amorphous SiO₂/HfO₂ with a mixed-oxide dipole layer (75% Yb, 25% Y) was studied in ML-r²SCAN (remark: a learned potential made the glass; this method failed a lab check; the HfO2 is largely crystalline), where its threshold shift equals -0.297 V.
Within ML-r²SCAN, a (010)-oriented Sr₂OCl₂ surface [Ibam] is found to have an ionization energy of 5.23 eV.
The (130) facet of Ca-Mg compound Ca₃Mg [Cmcm] was studied in ML-r²SCAN, where its surface energy equals 0.54 J/m2.
Within ML-HSE06, CH₆N₅NaO₃ [Cmcm] is found to have an estimated band gap of 4.84 eV.